# ML estimates for possibly hypothetical materials

ML-r2SCAN+rVV10 run on Ni1 Sb1 Y2 (space group #62) finished: reflectance at 450 nm = 41.2 %
ML-DFT (r2SCAN) run on Ca1 Nb1 Se1 Zn1 (space group #129) finished: reflectance at 450 nm = 39.8 %
ML-DFT (r2SCAN) run on In3 Pd2 Sr5 Zr6 (space group #12) finished: reflectance at 450 nm = 48.5 %
ML-DFT (r2SCAN) run on In1 Ni2 Sr2 (space group #71) finished: reflectance at 450 nm = 52.3 %
ML-DFT (r2SCAN) run on La2 Zn3 (space group #64) finished: reflectance at 450 nm = 62.6 %
ML-DFT (r2SCAN) run on Pt2 Si1 (space group #189) finished: reflectance at 450 nm = 52.9 %
ML-DFT (r2SCAN) run on Cr1 Mg14 Sn1 (space group #38) finished: reflectance at 450 nm = 83.9 %
ML-DFT (r2SCAN) run on Y6Mg3FeAg11 (space group P-43m) finished: reflectance at 450 nm = 46.5 %
ML-DFT (r2SCAN) run on Cu1 Hf3 Ir4 (space group #47) finished: reflectance at 450 nm = 47.4 %
ML-DFT (r2SCAN) run on In2 Pt9 Sb1 (space group #123) finished: reflectance at 450 nm = 62.0 %
ML-DFT (r2SCAN) run on Cu3 Ga4 Mg2 (space group #69) finished: reflectance at 450 nm = 74.6 %
ML-DFT (r2SCAN) run on Ag2 Co1 Pd5 (space group #83) finished: reflectance at 450 nm = 59.9 %
ML-DFT (r2SCAN) run on Ti18Mo4Se9N6O14 (space group C2/m) finished: reflectance at 450 nm = 35.3 %
ML-DFT (r2SCAN) run on Rh1 Sc1 Ti5 (space group #63) finished: reflectance at 450 nm = 51.8 %
ML-DFT (r2SCAN) run on Au2 Ga1 La2 (space group #12) finished: reflectance at 450 nm = 46.6 %
ML-DFT (r2SCAN) run on Al3 Cu1 Ir2 Sc3 (space group #189) finished: reflectance at 450 nm = 53.7 %